Machine-learning estimates, not calculations

At the ML-estimated r²SCAN+rVV10 level, R3m NiS(10-11) on Pm-3n V3Si(100) shows a W_sep of 4.04 J/m^2. According to ML-estimated r²SCAN+rVV10, the Ce(111)–CuAl2-type Ta2B(101) interface (remark: this method has passed no lab check, and failed one on pairs that react) has a W_sep of 3.58 J/m^2. At the ML-estimated r²SCAN+rVV10 level, Ru(10-11) (P63/mmc) with a V3Si(100) (Pm-3n) overlayer shows a W_sep of 5.72 J/m^2. According to ML-estimated r²SCAN+rVV10, HgIn(10-14) (R-3m) with a Mg(0001) (P63/mmc) overlayer has a W_sep of 1.31 J/m^2. According to ML-estimated r²SCAN+rVV10, CuAu3(111) (Pm-3m) with an Yb(111) (Fm-3m) overlayer has a W_sep of 2.83 J/m^2. According to ML-estimated r²SCAN+rVV10, Pnma Cr3C2(001) on Pm-3n Nb3Au(110) has a W_sep of 4.71 J/m^2. At the ML-estimated r²SCAN+rVV10 level, CuAu(101) (P4/mmm) with a MoP2(010) (Cmc21) overlayer shows a W_sep of 1.78 J/m^2. According to ML-estimated r²SCAN+rVV10, RbLuS2(0001) (R-3m) with a KNdTe2(0001) (R-3m) overlayer has a W_sep of 0.76 J/m^2.